| Formula | Space group | System | Functional | Remark | Result |
|---|---|---|---|---|---|
| Ni(111) on Y2Si2O7(110) (thortveitite structure) | - | - | ML-r2SCAN+rVV10 | this method failed a lab check | work of separation W_sep 1.18 J m⁻² |
| V4In5Si2As3C | Pm | (001) surface | ML-r2SCAN | - | E_surf 0.50 J m⁻² |
| Th3TiPd5Se4 | Fmmm, orthorhombic | - | ML-r2SCAN | - | predicted bandgap energy 0.00 eV |
| NZP-type BaZr4(PO4)6 | - | Ba-site Ni | ML-r2SCAN with HSE06 band edges | further charges may be stable | charge-state transition level (+/0) referenced to the VBM 1.21 eV |